Machine-learning estimates, not calculations

At the ML-predicted r2SCAN+rVV10 level, the Ir(100)/MgAu(111) interface shows a work of separation of 3.78 J/m².
At the ML-predicted r2SCAN+rVV10 level, the MoP(10-11)/cubic C(110) interface (remark: this method failed a lab check: work of separation) shows a work of separation of 4.35 J/m².
According to ML-predicted r2SCAN+rVV10, the BaB₂Se₆(001)/PtO₂(010) interface has a work of separation of 0.85 J/m².
At the ML-predicted r2SCAN+rVV10 level, the V₃Sn(100)/ferroelectric orthorhombic HfO₂(100) interface (remark: this method failed a lab check: work of separation) shows a work of separation of 2.39 J/m².
At the ML-predicted r2SCAN+rVV10 level, the PtSi(101)/TiSi₂(010) (Fddd) interface shows a work of separation of 2.84 J/m².
According to ML-predicted r2SCAN+rVV10, Pm-3m VIr3(111) on P4/mmm FePt(101) has a work of separation of 4.94 J/m².
According to ML-predicted r2SCAN+rVV10, the Ni₂In₃(10-10)/Ca(111) interface has a work of separation of 2.06 J/m².
According to ML-predicted r2SCAN+rVV10, the WC(11-20)/Cr(110) interface has a work of separation of 4.53 J/m².